Task: estimate the ML-r2SCAN meta-GGA result for Ba2Mg3Au (space group R-3m).
Answer: longitudinal sound speed 2.90 km/s

Q: What does ML-r2SCAN meta-GGA give for Ca3Cu2Sn4 (space group C2/m)?
A: The longitudinal sound speed is 4.04 km/s.

Q: What does ML-r2SCAN meta-GGA give for GaNiRh$_{2}$Sr (space group P4/nmm)?
A: The longitudinal sound speed is 4.68 km/s.

Q: What does ML-r2SCAN+rVV10 give for Ni$_{3}$Y$_{5}$ (space group P6$_{3}$/mcm)?
A: The longitudinal sound speed is 3.94 km/s.

Task: estimate the ML-r2SCAN meta-GGA result for Gd3NbO4S3 (space group Pna21).
Answer: longitudinal sound speed 5.15 km/s

Task: estimate the ML-r2SCAN meta-GGA result for As$_{6}$Mn$_{3}$Rh$_{9}$Si$_{2}$Sr$_{3}$Zr$_{4}$ (space group R3).
Answer: longitudinal sound speed 5.05 km/s

Q: What does ML-r2SCAN meta-GGA give for AgErSn (space group P6$_{3}$mc)?
A: The longitudinal sound speed is 3.89 km/s.

Q: What does ML-r2SCAN meta-GGA give for La$_{2}$MgP$_{3}$ (space group Fmmm)?
A: The longitudinal sound speed is 5.17 km/s.

Task: estimate the ML-r2SCAN meta-GGA result for PrCaCu4 (space group F-43m).
Answer: longitudinal sound speed 4.12 km/s

Q: What does ML-r2SCAN+U give for Ag$_{4}$CoCuF$_{12}$Mg$_{2}$ (space group P2$_{1}$/c)?
A: The longitudinal sound speed is 4.71 km/s.

Q: What does ML-r2SCAN meta-GGA give for CaCuPd$_{6}$ (space group P4/mmm)?
A: The longitudinal sound speed is 4.35 km/s.

Task: estimate the ML-r2SCAN meta-GGA result for As$_{10}$Rh$_{5}$Sc$_{12}$Zn$_{3}$ (space group C2/m).
Answer: longitudinal sound speed 5.54 km/s

Task: estimate the ML-r2SCAN meta-GGA result for Cu9Ga2In (space group P4/mmm).
Answer: longitudinal sound speed 4.66 km/s

Task: estimate the ML-r2SCAN+U result for F$_{6}$HfMn (space group P2$_{1}$/c).
Answer: longitudinal sound speed 2.91 km/s

Task: estimate the ML-r2SCAN meta-GGA result for C$_{2}$HfNb (space group R$\bar{3}$m).
Answer: longitudinal sound speed 7.38 km/s

Task: estimate the ML-r2SCAN meta-GGA result for C$_{8}$Ga$_{2}$Hf$_{3}$Ta$_{9}$ (space group Cmcm).
Answer: longitudinal sound speed 5.70 km/s

Task: estimate the ML-r2SCAN meta-GGA result for AgOsRuAuS5 (space group P-1).
Answer: longitudinal sound speed 4.27 km/s

Task: estimate the ML-r2SCAN+rVV10 result for SiB4As3 (space group P-43m).
Answer: longitudinal sound speed 8.00 km/s

Q: What does ML-r2SCAN meta-GGA give for In$_{3}$MnSc$_{3}$Si$_{2}$ (space group P$\bar{6}$2m)?
A: The longitudinal sound speed is 5.17 km/s.

Task: estimate the ML-r2SCAN meta-GGA result for BaGaGeSr (space group Amm2).
Answer: longitudinal sound speed 3.66 km/s

Task: estimate the ML-r2SCAN meta-GGA result for Ge$_{2}$In$_{9}$Sr$_{3}$ (space group Immm).
Answer: longitudinal sound speed 3.12 km/s

Q: What does ML-r2SCAN meta-GGA give for ordered ZnSn$_{0.5}$Ge$_{0.5}$Sb$_{2}$ (space group I$\bar{4}$)?
A: The longitudinal sound speed is 3.98 km/s.

Task: estimate the ML-r2SCAN meta-GGA result for CaLaMg$_{4}$ (space group F$\bar{4}$3m).
Answer: longitudinal sound speed 4.88 km/s

Task: estimate the ML-r2SCAN+rVV10 result for Ca$_{2}$Cd$_{3}$Se$_{5}$ (space group I$\bar{4}$m2).
Answer: longitudinal sound speed 3.49 km/s